Machine-learning estimates, not calculations

formula & theory & remark & work of separation [J/m²] \\
\hline
Cmcm CaAg(010) grown on P6/mmm Li$_{3}$N(11$\bar{2}$0) & ML-estimated r2SCAN+rVV10 & this method failed a lab check: work of separation & 1.26 \\
P$\bar{3}$m1 Ag$_{2}$F(01$\bar{1}$1) grown on Pmc2$_{1}$ InGaN$_{2}$(010) [wurtzite (10-10)] & ML-estimated r2SCAN+rVV10 & this method failed a lab check: work of separation & 1.54 \\